Surrogate-model predictions

estimated HSE06 run on cubic Sc2O3 in Ia-3, Ti on Sc's site next to interstitial Na finished: binding energy (positive if they attract) (Ti_Sc(0) + Na_i(+1) → Ti_Sc–Na_i(+1)) = 0.27 eV
ML-HSE06 run on HfSiO4 in I41/amd, Zn–Ag complex (ZnHf–AgHf) (remark: shallow levels aren't counted) finished: transition level below conduction band (-4/-5) = 4.22 eV
ML-predicted r²SCAN run on SiC in F-43m, vanadium migration by the interstitial mechanism, 3C, charge 0 finished: migration barrier = 2.56 eV
surrogate HSE06 run on zinc-blende GaP in F-43m, In on Ga's site next to Mo on Ga's site finished: binding energy (positive if they attract) (Fermi level at the conduction band's bottom) = 0.06 eV
estimated HSE06 run on cuprite Cu2O, Br(i) diffusion, q=+3 finished: migration barrier = 0.95 eV
ML-estimated HSE06 run on wurtzite GaN, S–Mn complex (SN–MnGa) (remark: shallow levels aren't counted) finished: transition level above valence band (+1/0) = 1.22 eV
ML-HSE06 run on baddeleyite-type HfO2, interstitial vanadium complexed with interstitial N finished: binding energy (positive if they attract) (N_i(-3) + vanadium_i(-1) → N_i–vanadium_i(-4)) = 0.02 eV
ML-predicted HSE06 run on alpha-quartz SiO2, C–B complex (C(i)–B(Si)) finished: binding energy (positive if they attract) (between neutral defects) = 4.5 eV
surrogate HSE06 run on wurtzite ZnO in P63mc, C on Zn's site next to interstitial H finished: binding energy (positive if they attract) (C_Zn(+2) + H_i(+1) → C_Zn–H_i(+3)) = 0.22 eV
estimated HSE06 run on 2H-WS2 in P63/mmc, B on W's site next to Cl on S's site finished: binding energy (positive if they attract) (Fermi level at mid-gap) = 1.72 eV
ML-predicted r²SCAN run on zincblende ZnSe, Hf(i) diffusion, q=+1 finished: migration barrier = 1.33 eV
surrogate HSE06 run on zinc-blende GaAs in F-43m, B on Ga's site next to W on Ga's site finished: binding energy (positive if they attract) (B_Ga(0) + W_Ga(+1) → B_Ga–W_Ga(+1)) = 0.05 eV